Estimates from a network trained on simulations for known or invented materials (not calculations):

Ba3ZnTiO6 (space group R-3c) by ML-r²SCAN -> vibrational Helmholtz energy A_vib at 100 K 45.0 meV atom⁻¹